Estimated by a model fitted to DFT

Pm-3m FeNi3(111) on Pm-3m SrTl(111)
functional: estimated r²SCAN+rVV10
work of separation: 2.1 J/m2